Estimates, from a fitted model

compound | ML-estimated optical refractive index
Pb0.1656Sn0.3864Cd0.273Sr0.175F2 1.73
CoCrF6 1.70
Ca3Si3Au2O12 (Ia-3d) 1.92
Cs3Fe2I9 (P-3m1) 2.11
TiTcSeS3 3.82
K3Pr3BH15 1.94
HfV1.2P0.8O7 1.83
H0.98Na0.02NO3 1.56
RbAl(SiS3)2 (C2/c) 2.07
Mg0.43Zn0.57O 1.81
KInSi3O8 1.59
Na2AgBO3 1.70
Rb2LiPdF5 1.51
K3VF6 1.40
Na2HgF4 1.45
K7Al2AsF18 1.33